A fitted model's guesses for real and hypothetical materials (not first-principles results).

When AgIn2AsSe2 (I-4m2, #119) is calculated with ML-HSE, the estimated Eg is 0.55 eV.